Estimated by a model fitted to DFT

HfS3 (001)/tetragonal HfO2 (001)
functional: surrogate r2SCAN+rVV10
ideal work of separation: 0.36 J/m²

ThGe (100)/YF3 (010)
functional: surrogate r2SCAN+rVV10
remark: this method failed a lab check: work of separation
ideal work of separation: 0.67 J/m²

Fm-3m Yb(111) on I4/mcm Nb5Si3(110)
functional: surrogate r2SCAN+rVV10
ideal work of separation: 2.42 J/m²

Sr2Ru3O10 (10-1)/CaCN2 (11-20)
functional: surrogate r2SCAN+rVV10
remark: this method failed a lab check: work of separation
ideal work of separation: 1.09 J/m²